# Surrogate-model predictions for materials that may not exist (not calculations)

ML-r2SCAN meta-GGA run on (100)-oriented ScNi surface (Pm-3m, No. 221) finished: surface energy = 1.96 J/m²
ML-r2SCAN meta-GGA run on (110)-oriented Fe2VSe4 surface (C2/m, No. 12) finished: surface energy = 0.38 J/m²
ML-r2SCAN meta-GGA run on YSeI (Pnma), (101) surface finished: surface energy = 0.24 J/m²
ML-r2SCAN meta-GGA run on (100)-oriented CsCa3Zr2Nb2O12 surface (P-4m2, No. 115) finished: surface energy = 1.04 J/m²
ML-DFT (PBEsol) run on (110)-oriented RhAlBi surface (F-43m, No. 216) finished: surface energy = 0.87 J/m²
ML-r2SCAN+rVV10 run on (110)-oriented Li2HgGeSe4 surface (I-4, No. 82) finished: surface energy = 0.50 J/m²
ML-r2SCAN+rVV10 run on (100)-oriented AgHg3I3Cl9 surface (P1, No. 1) finished: surface energy = 0.19 J/m²
ML-r2SCAN meta-GGA run on LaRhSi2 (Cmcm), (001) surface finished: surface energy = 1.27 J/m²
ML-r2SCAN meta-GGA run on (100)-oriented Nb2Cr2C3 surface (C2/m, No. 12) finished: surface energy = 2.88 J/m²
ML-r2SCAN+rVV10 run on (401)-oriented Rb2GaGe4As7 surface (Cm, No. 8) finished: surface energy = 0.47 J/m²
ML-r2SCAN meta-GGA run on (310)-oriented Zr3TaC4 surface (C2/m, No. 12) finished: surface energy = 1.66 J/m²
ML-r2SCAN meta-GGA run on (010)-oriented Cs3NaCu2Te2C surface (Cmcm, No. 63) finished: surface energy = 0.14 J/m²